ML-r2SCAN+rVV10 predicts that melt-quenched amorphous Si–Ca–Mg–B–O–N (21.1 at.% Si, 13.4 at.% Ca, 9.1 at.% Mg, 4.3 at.% B, 14.1 at.% O and 38 at.% N) (remark: a learned potential made the glass) has a Young's modulus (Y) of 129 GPa. ML-r²SCAN gives Na4AcY2InSe8 [P2/c] a hole effective mass mh* of 1.16 mₑ. ML-r2SCAN+rVV10 gives C2O2Se2Br2 [P21/c] an incompressibility of 11.8 GPa. ML-HSE06 gives a (10-10)-oriented KZnAs surface [P6_3/mmc] (from the bulk band edges) a valence band maximum below the vacuum level of 3.09 eV.